# Surrogate-model predictions for real and hypothetical materials (not first-principles results)

NaNbO3/LaAl0.5Sc0.5O3 on La0.5Bi0.5Al0.25Sc0.75O3(001) by an ML model of a dielectric-dependent hybrid + spin-orbit coupling (remark: this method failed a lab check) → electron barrier from NaNbO3 into LaAl0.5Sc0.5O3 2.94 eV
AgNbO3–NaTa0.25Nb0.75O3 heterointerface on KTaO3(001) by an ML model of a dielectric-dependent hybrid + spin-orbit coupling (remark: this method failed a lab check) → electron barrier from AgNbO3 into NaTa0.25Nb0.75O3 0.31 eV
β-Al0.75In0.25GaO3–β-Al0.5In0.25Ga1.25O3 heterointerface on β-Al0.25Ga1.75O3(010) by an ML model of a dielectric-dependent hybrid + spin-orbit coupling (remark: this method failed a lab check) → electron barrier from β-Al0.75In0.25GaO3 into β-Al0.5In0.25Ga1.25O3 -0.30 eV
KNbO3/AgTaO3 on SrHfO3(001) by an ML model of a dielectric-dependent hybrid + spin-orbit coupling (remark: this method failed a lab check) → electron barrier from KNbO3 into AgTaO3 0.75 eV
β-Ga2O3–β-AlGaO3 heterointerface on β-Al0.25In0.25Ga1.5O3(010) by an ML model of a dielectric-dependent hybrid + spin-orbit coupling (remark: this method failed a lab check) → electron barrier from β-Ga2O3 into β-AlGaO3 1.04 eV
Ba0.5Pb0.5TiO3/LaAl0.75Sc0.25O3 on SrTiO3(001) by an ML model of a dielectric-dependent hybrid + spin-orbit coupling (remark: this method failed a lab check) → electron barrier from Ba0.5Pb0.5TiO3 into LaAl0.75Sc0.25O3 2.57 eV
La0.5Bi0.5Ga0.5In0.5O3/AgTa0.25Nb0.75O3 on KTaO3(001) by an ML model of a dielectric-dependent hybrid + spin-orbit coupling (remark: this method failed a lab check) → electron barrier from La0.5Bi0.5Ga0.5In0.5O3 into AgTa0.25Nb0.75O3 -1.56 eV
Sr0.5Ca0.5SnO3–LaSc0.75Y0.25O3 heterointerface on BaHf0.75Sn0.25O3(001) by an ML model of a dielectric-dependent hybrid + spin-orbit coupling (remark: this method failed a lab check) → electron barrier from Sr0.5Ca0.5SnO3 into LaSc0.75Y0.25O3 2.75 eV
KTaO3–LaAl0.5Y0.5O3 heterointerface on Sr0.5Pb0.5HfO3(001) by an ML model of a dielectric-dependent hybrid + spin-orbit coupling (remark: this method failed a lab check) → electron barrier from KTaO3 into LaAl0.5Y0.5O3 2.86 eV
BaHf0.75Ge0.25O3–CaHfO3 heterointerface on PbHfO3(001) by an ML model of a dielectric-dependent hybrid + spin-orbit coupling (remark: this method failed a lab check) → electron barrier from BaHf0.75Ge0.25O3 into CaHfO3 0.62 eV
LaScO3–Ca0.5Pb0.5ZrO3 heterointerface on Ba0.5Sr0.5HfO3(001) by an ML model of a dielectric-dependent hybrid + spin-orbit coupling (remark: this method failed a lab check) → electron barrier from LaScO3 into Ca0.5Pb0.5ZrO3 -0.81 eV
β-Al1.5In0.5O3/β-Al0.75In0.25GaO3 on β-Al0.25Ga1.75O3(001) by an ML model of a dielectric-dependent hybrid + spin-orbit coupling (remark: this method failed a lab check) → electron barrier from β-Al1.5In0.5O3 into β-Al0.75In0.25GaO3 -0.35 eV
β-In0.75Ga1.25O3–β-AlGaO3 heterointerface on β-Al1.25In0.5Ga0.25O3(010) by an ML model of a dielectric-dependent hybrid + spin-orbit coupling (remark: this method failed a lab check) → electron barrier from β-In0.75Ga1.25O3 into β-AlGaO3 1.75 eV
Sr0.5Pb0.5TiO3–LaAl0.5Sc0.5O3 heterointerface on SrTiO3(001) by an ML model of a dielectric-dependent hybrid + spin-orbit coupling (remark: this method failed a lab check) → electron barrier from Sr0.5Pb0.5TiO3 into LaAl0.5Sc0.5O3 2.70 eV
β-Al1.5In0.5O3/β-Al0.75In0.5Ga0.75O3 on β-Al0.25Ga1.75O3(001) by an ML model of a dielectric-dependent hybrid + spin-orbit coupling (remark: this method failed a lab check) → electron barrier from β-Al1.5In0.5O3 into β-Al0.75In0.5Ga0.75O3 -0.77 eV
β-Al0.5Ga1.5O3–β-Al1.25In0.25Ga0.5O3 heterointerface on β-Al0.25Ga1.75O3(001) by an ML model of a dielectric-dependent hybrid + spin-orbit coupling (remark: this method failed a lab check) → electron barrier from β-Al0.5Ga1.5O3 into β-Al1.25In0.25Ga0.5O3 0.27 eV